Estimates, from a fitted model

# ML-estimated enthalpy of formation from the elements [eV per atom]; ML-estimated average atomic volume [Å³]
U2.37Ti0.63O6 = -3.62, 13.28
NpClO5 = -1.61, 16.62
U2.14Ti0.86O6 = -3.59, 13.04
U7Sn2 = -0.15, 23.2
NaK2PuCl6 = -2.32, 29.6
Np2Nb9In6Ni3 = -0.21, 18.88
USiBr4 = -1.36, 30.6
PuZnO3 = -2.78, 12.38
CsUO3 = -3.16, 17.26
KO4U = -2.94, 16.22
NpI5 = -0.87, 41.8
Bi2.8Th0.2Fe5O12 = -1.62, 13.45
O6UV2 = -2.99, 11.89